{"formula": "amorphous silicon strontium yttrium oxide (Sr/(Si+Sr+Y) = 0.38, Y/(Si+Sr+Y) = 0.22)", "xc": "ML-HSE06", "remark": "a learned potential made the glass", "estimated gap with tail states [eV]": 5.3}
{"formula": "amorphous Sn–Ga–Se (14 at.% Sn, 10 at.% Ga and 76 at.% Se)", "xc": "ML-r²SCAN+D3", "remark": "a learned potential made the glass", "estimated gap without tail states [eV]": 1.2}
{"formula": "amorphous Si71Y29 oxide", "xc": "ML-HSE06", "remark": "a learned potential made the glass", "estimated gap with tail states [eV]": 5.9}
{"formula": "amorphous LaSiON (24.6 at.% La, 16.4 at.% Si, 37.8 at.% O and 21.2 at.% N)", "xc": "ML-HSE06", "remark": "a learned potential made the glass", "estimated gap with tail states [eV]": 3.8}
{"formula": "amorphous aluminum tantalum silicon oxide (Ta/(Al+Ta+Si) = 0.29, Si/(Al+Ta+Si) = 0.07)", "xc": "ML-HSE06", "remark": "a learned potential made the glass", "estimated gap with tail states [eV]": 5.0}
{"formula": "amorphous Ge–Si–As–Se (14 at.% Ge, 15 at.% Si, 15 at.% As and 56 at.% Se)", "xc": "ML-r²SCAN+D3", "remark": "a learned potential made the glass", "estimated gap without tail states [eV]": 1.8}
{"formula": "amorphous Sr50Mg37Si13 oxide", "xc": "ML-HSE06", "remark": "a learned potential made the glass", "estimated gap with tail states [eV]": 4.4}
{"formula": "amorphous Ge–Sb–S (22 at.% Ge, 11 at.% Sb and 67 at.% S)", "xc": "ML-HSE06", "remark": "a learned potential made the glass", "estimated gap without tail states [eV]": 2.9}